These calculated values have been blurred a little, so none is exact.

Entry for Zn in place of Ge or Si at the interface of Si0.5Ge0.5 on Ge(001) (1.55×10¹⁴ per cm²) (remark: the alloy is an ordered stand-in): approximate r²SCAN dopant energy difference (Si0.5Ge0.5 interior minus Ge interior) = 0.40 eV.
Property: impurity energy in bulk germanium relative to bulk silicon; system: nitrogen substituted for germanium or silicon at the interface of Ge grown on Si(111) (at a coverage of 1.95 × 10¹⁴ atoms cm⁻²) (remark: another sort of site lies lower); approximate r²SCAN value: about 0.54 eV.
For a substitutional Al impurity (Ga or In site) at the In0.25Ga0.75N/GaN(0001) interface (at a coverage of 2.85 × 10¹⁴ atoms cm⁻²), the partition energy in In0.25Ga0.75N relative to GaN at the approximate HSE level of theory is -0.1 eV.
The approximate HSE data give the partition energy in Al0.25Ga0.75N relative to GaN for a substitutional Be impurity (Al or Ga site) at the Al0.25Ga0.75N/GaN(0001) interface (at a coverage of 2.85 × 10¹⁴ atoms cm⁻²) as about 0.05 eV.
The entry for Bi_As at the Al0.25Ga0.75As/GaAs(001) interface (at a coverage of 1.56 × 10¹⁴ atoms cm⁻²) records the approximate HSE partition energy in Al0.25Ga0.75As relative to GaAs as about 0.0 eV.
The table lists the approximate HSE partition energy in In0.25Ga0.75As relative to GaAs for interstitial F at the In0.25Ga0.75As/GaAs(001) interface (at a coverage of 1.56 × 10¹⁴ atoms cm⁻²) as about -0.3 eV.
The approximate r²SCAN prediction for the partition energy in Al0.5Ga0.5As relative to GaAs of P_As at the Al0.5Ga0.5As/GaAs(001) interface (at a coverage of 1.56 × 10¹⁴ atoms cm⁻²) is about -0.2 eV.
The entry for Si0.5Ge0.5 on Ge(001) with a substitutional Pb impurity (Ge or Si site) at the interface (at a coverage of 1.55 × 10¹⁴ atoms cm⁻²) (remark: the alloy is an ordered stand-in) records the approximate r²SCAN dopant energy difference (Si0.5Ge0.5 interior minus Ge interior) as 0.20 eV.
Property: partition energy in AlAs relative to GaAs; system: a substitutional B impurity (Al or Ga site) at the AlAs/GaAs(001) interface (at a coverage of 1.56 × 10¹⁴ atoms cm⁻²); approximate r²SCAN value: about 0.19 eV.
Turning to Ge on (001)-oriented Si0.25Ge0.75 with P occupying Ge or Si lattice sites at the interface (at a coverage of 1.59 × 10¹⁴ atoms cm⁻²) (remark: the alloy is an ordered stand-in), the approximate HSE partitioning energy (bulk Ge minus bulk Si0.25Ge0.75) amounts to 0.10 eV.
Note on a substitutional Fe impurity (Al or Ga site) at the AlAs/GaAs(001) interface (at a coverage of 1.56 × 10¹⁴ atoms cm⁻²): partition energy in AlAs relative to GaAs with approximate HSE is 0.11 eV.
Entry for a substitutional Ge impurity (Ga or In site) at the In0.5Ga0.5P/GaAs(001) interface (at a coverage of 1.56 × 10¹⁴ atoms cm⁻²): approximate r²SCAN partition energy in In0.5Ga0.5P relative to GaAs = 0.00 eV.
Checked the approximate HSE partition energy in Al0.5Ga0.5As relative to GaAs for interstitial Cu at the Al0.5Ga0.5As/GaAs(001) interface (at a coverage of 1.56 × 10¹⁴ atoms cm⁻²) and got -0.17 eV.
Using approximate HSE, we find that the dopant energy difference (Si0.75Ge0.25 interior minus Si interior) for Al replacing Ge or Si at the interface between Si0.75Ge0.25 and the Si(110) substrate (at a coverage of 1.19 × 10¹⁴ atoms cm⁻²) (remark: the alloy is an ordered stand-in) is about -0.2 eV.
The value we adopt for the approximate HSE partition energy in AlAs relative to GaAs of interstitial Cu at the AlAs/GaAs(001) interface (at a coverage of 1.56 × 10¹⁴ atoms cm⁻²) is about -0.1 eV.
Method: approximate HSE; property: partition energy in In0.5Ga0.5As relative to InP; structure: interstitial H at the In0.5Ga0.5As/InP(001) interface (at a coverage of 1.43 × 10¹⁴ atoms cm⁻²); value: about -0.13 eV.
The approximate HSE prediction for the dopant energy difference (Si0.75Ge0.25 interior minus Si interior) of As replacing Ge or Si at the interface between Si0.75Ge0.25 and the Si(110) substrate (at a coverage of 1.19 × 10¹⁴ atoms cm⁻²) (remark: the alloy is an ordered stand-in) is -0.03 eV.
Within approximate r²SCAN, the dopant energy difference (Si0.5Ge0.5 interior minus Si interior) for B replacing Ge or Si at the interface between Si0.5Ge0.5 and the Si(001) substrate (at a coverage of 1.69 × 10¹⁴ atoms cm⁻²) (remark: the alloy is an ordered stand-in) comes to -0.20 eV.
